Estimates, from a fitted model

For each compound: ML-estimated bulk modulus [GPa]; ML-estimated formation enthalpy [eV/atom]; ML-estimated thermal conductivity [W/(m K)]; ML-estimated volume per atom [Å³]; ML-estimated thermal expansion coefficient α [10⁻⁶/K]
Ga₂Fe₃Si₃O₁₂ [Ia3̄d, cubic]: 175, -2.4, 3.91, 9.8, 5.7
V2IrS: 197, -0.69, 10.7, 13.9, 9
Rb₂Zn(CO₃)₂: 39.9, -1.9, 1.47, 14.2, 24
W₁.₆Co₀.₄C: 355, -0.10, 17.0, 11.4, 6.3
EuCoS₃: 71, -1.3, 2.44, 18.6, 13
Zn₀.₇₄Fe₀.₁₈Mg₀.₀₈Al₁.₇₅Ga₀.₂₅O₄: 210, -2.9, 6.9, 9.7, 6.6
AlS₃Si₆: 66, -0.44, 6.8, 19.4, 8
AlB₄: 185, -0.07, 114, 8.2, 9